Estimates from a network trained on simulations for possibly hypothetical materials (not calculations):

| crystal | symmetry | theory | result |
|---|---|---|---|
| Al5AgS8 | P-4, #81 | ML-r²SCAN | isotopically pure average lattice thermal conductivity at 300 K (r2SCAN, BTE) 3.6 W/(m·K) |
| Ga2Ge(102) slab | I4/mmm, #139 | ML-r²SCAN | vacuum work function 4.31 eV |